These calculated values have been blurred a little, so none is exact

| crystal | symmetry | case | theory | remark | result |
|---|---|---|---|---|---|
| Si | Fd-3m | K migration by the interstitial mechanism, diamond-cubic, charge +1 | approximate hybrid DFT (HSE06) | - | 3D migration energy barrier Em 0.93 eV |
| GaP | - | interstitial boron (B_i) diffusion, q=-1 | approximate hybrid DFT (HSE06) | - | 3D migration energy barrier Em 0.53 eV |
| wurtzite BeO | - | interstitial copper (Cu_i) diffusion, q=+1 | approximate DFT (r2SCAN) | - | migration barrier within the (0 0 1) plane 0.96 eV |
| ZrO2 | P21/c | F migration by the interstitial mechanism, monoclinic, charge -1 | approximate DFT (r2SCAN) | The lowest form's or the saddle's largest moves, in the smaller cell and then in HSE06, add up to over 0.8 Å, so HSE06's value is less sure | migration barrier within the (1 0 0) plane 1.82 eV |
| hexagonal La2O3 | - | interstitial arsenic (As_i) diffusion, q=-1 | approximate hybrid DFT (HSE06) | The lowest form's or the saddle's largest moves, in the smaller cell and then in HSE06, add up to over 0.8 Å, so HSE06's value is less sure | migration barrier within the (0 0 1) plane 0.54 eV |
| SnO2 | P42/mnm | S migration by the vacancy mechanism, rutile, on O's site, paired with a vacancy of O, charge +2 | approximate DFT (r2SCAN) | - | E_mig along [0 0 1] 2.65 eV |
| zinc blende ZnS | - | interstitial nitrogen (N_i) diffusion, q=-1 | approximate DFT (r2SCAN) | - | 3D migration energy barrier Em 1.75 eV |
| BN | F-43m | K migration by the interstitial mechanism, zinc-blende, charge +1 | approximate DFT (r2SCAN) | - | 3D migration energy barrier Em 0.65 eV |
| CdTe | - | vacancy-mediated beryllium diffusion on the cadmium sublattice, q=-2 | approximate hybrid DFT (HSE06) | The lowest form's or the saddle's largest moves, in the smaller cell and then in HSE06, add up to over 0.8 Å, so HSE06's value is less sure | 3D migration energy barrier Em 1.27 eV |
| rutile GeO2 | - | interstitial chlorine (Cl_i) diffusion, q=-1 | approximate DFT (r2SCAN) | In r2SCAN a form with the displaced host atom further from the guest, or the host further rearranged, lies up to 0.3 eV below the lowest compact form | E_mig along [0 0 1] 0.29 eV |
| CaF2 | Fm-3m | Al migration by the interstitial mechanism, fluorite-type, charge +1 | approximate DFT (r2SCAN) | - | 3D migration energy barrier Em 1.19 eV |
| garnet Al5Y3O12 | - | vacancy-mediated sulfur diffusion on the oxygen sublattice, q=0 | approximate DFT (r2SCAN) | At the highest saddle the closed shell isn't the lowest electronic state | E_mig along [1 -1 -1] 3.6 eV |
| C54 TiSi2 | - | vacancy-mediated niobium diffusion on the titanium sublattice | approximate DFT (r2SCAN) | - | 3D migration energy barrier Em 4.75 eV |
| corundum Al2O3 | - | interstitial silicon (Si_i) diffusion, q=0 | approximate DFT (r2SCAN) | - | migration barrier within the (0 0 1) plane 2.24 eV |
| β-Si3N4 | - | interstitial gold (Au_i) diffusion, q=-1 | approximate DFT (r2SCAN) | - | E_mig along [0 0 1] 0.18 eV |
| GaN | - | interstitial palladium (Pd_i) diffusion, q=+2, unpaired electrons: 2 | approximate DFT (r2SCAN) | If the spin changes on the way, to 0 unpaired electrons, the barrier in r2SCAN could be as low as 0.41 eV; If the spin changes on the way, to 0 unpaired electrons, the barrier in HSE06 could be as low as 0.44 eV | migration barrier within the (0 0 1) plane 1.16 eV |
| rock salt TaC | - | vacancy-mediated zirconium diffusion on the tantalum sublattice | approximate DFT (r2SCAN) | - | 3D migration energy barrier Em 5.09 eV |
| HfO2 | P21/c | vanadium migration by the interstitial mechanism, monoclinic, charge +2, unpaired electrons: 3 | approximate DFT (r2SCAN) | - | E_mig along [1 0 1] 2.43 eV |
| ZnO | - | interstitial arsenic (As_i) diffusion, q=+3 | approximate hybrid DFT (HSE06) | In r2SCAN a form with the displaced host atom further from the guest, or the host further rearranged, lies up to 0.4 eV below the lowest compact form | migration barrier within the (0 0 1) plane 0.53 eV |
| Ag | Fm-3m | Ti migration by the vacancy mechanism, fcc, on Ag's site, paired with a vacancy of Ag | approximate DFT (r2SCAN) | - | 3D migration energy barrier Em 0.46 eV |